Machine-learning estimates, not calculations

corundum (Al2O3), nearest-neighbor pair of interstitial Mn and substitutional N on the O sublattice | ML-predicted HSE06 (remark: shallow levels aren't counted) | +1/0 level below the conduction band minimum 3.75 eV
3C-SiC, substitutional arsenic on the silicon sublattice next to a missing carbon atom | surrogate HSE06 (remark: shallow levels aren't counted) | E_C − ε(+2/+1) 1.25 eV
wurtzite GaN (space group P63mc), Cl_i-Cu_i complex | ML-estimated HSE06 (remark: shallow levels aren't counted) | distance of the +1/0 level below the conduction band 1.07 eV
anatase (TiO2), 1NN complex of the Y-on-Ti substitution with Si on the O sublattice | ML-predicted HSE06 (remark: shallow levels aren't counted) | -2/-3 transition level relative to the CBM (downward) 0.14 eV
zinc-blende ZnSe, Na_Zn-N_i complex | estimated HSE06 (remark: shallow levels aren't counted) | transition level below conduction band (+1/0) 2.04 eV
beta-Si3N4 (space group P63/m), C at a N site next to a Ca_Si substitution | surrogate HSE06 (remark: shallow levels aren't counted) | transition level below conduction band (+3/+2) 5.48 eV
wurtzite BeO, La_Be-O_Be pair | ML-predicted HSE06 (remark: shallow levels aren't counted) | transition level below conduction band (-3/-4) 0.65 eV
beta-Ga2O3 (space group C2/m), single N interstitial immediately neighbouring substitutional Be on the Ga site | estimated HSE06 (remark: shallow levels aren't counted) | distance of the -1/-2 level below the conduction band 0.65 eV
monoclinic HfO2 (space group P21/c), Nb at a Hf site beside an As_O substitution | ML-predicted HSE06 (remark: shallow levels aren't counted) | E_C − ε(0/-1) 1.53 eV
wurtzite AlN, complex of Re in place of one Al atom and Sn on the Al site | estimated HSE06 (remark: shallow levels aren't counted) | E_C − ε(+3/+2) 3.95 eV
C (space group Fd-3m), V_C vacancy beside platinum at a carbon site | surrogate HSE06 (remark: shallow levels aren't counted) | charge transition level (-1/-2) below the conduction band minimum 1.18 eV
α-quartz SiO2, Hf on Si's site next to interstitial C | ML-predicted HSE06 (remark: shallow levels aren't counted) | transition level below conduction band (+1/0) 4.43 eV
2H-WS2, F_i interstitial beside a Ga atom occupying a W site | ML-estimated HSE06 (remark: shallow levels aren't counted) | energy of the -1/-2 transition below the conduction band bottom 0.86 eV
rhombohedral LaAlO3, one Ta atom in place of a host La atom adjacent to Ga on the La sublattice | ML-HSE06 (remark: shallow levels aren't counted) | transition level below conduction band (+2/+1) 1.25 eV
rock-salt MgO, N_O-Zr_Mg pair | ML-HSE06 (remark: shallow levels aren't counted) | +1/0 level below the conduction band minimum 1.02 eV
bulk 2H-MoS2, Be on the Mo site next to Ti substituting for Mo | ML-estimated HSE06 (remark: shallow levels aren't counted) | transition level below conduction band (0/-1) 1.41 eV